Estimates, from a fitted model

Columns: ML-estimated lattice constant c [Å]; ML-estimated hardness [HV]
Ge2Os2I (P-3m1), 9.8 503
LiNa2Si12B3O30 (P6/mcc), 11.6 887
CsFeSb (P4/nmm), 9.4 195
Mn0.97Ba0.03Ir (P4/mmm), 4.48 565
Zr2SnP (P63/mmc), 14.3 444
YTaMn2O6 (R3), 14.7 725
Zn5Co2Sb (I4/mcm), 6.9 523
Sr6Cu3C5 (P42mc), 8.6 345
SrNi5 (P6/mmm), 3.94 376
Ce3B4Br11 (P6/mmm), 8.0 187
SrRhWO6 (P312), 5.9 630
Zn1.6Mn1.4O4 (I4_1/amd), 12.1 856
Ba3Sm2P6H6O18 (R-3), 12.2 392
WSiTe (P4/nmm), 8.5 504
Er3Co29Ge4B10 (P4/nmm), 6.5 1049
Sr2Ho2Ti2Cu2O11 (P4/mmm), 11.4 840